Estimates only: a machine-learned model predicted what each named method would give, and no value below is a calculation or measurement. Some random noise has been added.

Method: ML-estimated HSE06; property: pair binding energy (energy of the isolated neutral defects minus that of the neutral pair); structure: a complex of Cd occupying one Ge site and C on the Ge sublattice at nearest-neighbour separation in germanium; value: about 0.8 eV.
Checked the ML-estimated HSE06 vacancy-dopant cluster binding energy (amount by which the neutral cluster lies below all its isolated neutral parts) for a vacant site bordered by one Zn and one Ga in substitutional positions in silicon and got 3.8 eV.
The entry for the Sn2Mg2V complex in Si records the ML-estimated HSE06 overall cluster binding energy (all species neutral, positive when more stable than the fully separated parts) as 5.6 eV.
As for the Au_i defect in the first coordination shell of Hf at a site normally held by Si in silicon, the pair binding energy (energy of the isolated neutral defects minus that of the neutral pair) with ML-estimated HSE06 comes out at 2.6 eV.
The neutral-pair binding energy (positive when the pair is more stable than its separate neutral parts) obtained with ML-estimated HSE06 for one Cd atom in place of a host Ge atom immediately neighbouring C at a site normally held by Ge in SiGe (F-43m) is about 0.48 eV.
For reference, the ML-estimated HSE06 stepwise interstitial binding energy for a vacancy decorated with two Ga on adjacent substitutional sites in Si (Fd-3m) after capturing an interstitial W atom (remark: all defects neutral) is about 2.92 eV.
With the ML-estimated HSE06 functional, the full dissociation energy (cost of separating the cluster into a vacancy and individual dopants, all neutral) for a single Ge2N2V defect in silicon works out to about 6.1 eV.
The ML-estimated HSE06 data give the capture energy (drop in energy on adding one neutral interstitial to the neutral cluster) for the complex formed when a single Zn interstitial joins a complex of one vacancy and two Te on adjoining lattice sites in silicon as 3.9 eV.
The pair binding energy (neutral charge states, negative if unbound) for the S_Si substitutional defect next to Pt on the Si sublattice in SiGe, ordered as zinc blende (the real alloy is random), according to ML-estimated HSE06, is about 1.4 eV.
The value we adopt for the ML-estimated HSE06 binding energy (separated minus paired, all defects neutral) of the 1NN complex of interstitial O with the F_Si substitutional defect in SiGe, ordered as zinc blende (the real alloy is random) is about 1.72 eV.
The short answer is that the ML-estimated HSE06 defect-pair binding energy (all species neutral, positive for attraction) for Ag on the Si sublattice in the first coordination shell of Ti at an interstitial site in Si is about 1.6 eV.
With exchange and correlation described by ML-estimated HSE06, the defect-defect binding energy for an interstitial W atom and Ta at a site normally held by Si in adjacent positions in the SiGe, ordered as zinc blende (the real alloy is random) lattice (remark: all defects neutral) is 1.4 eV.
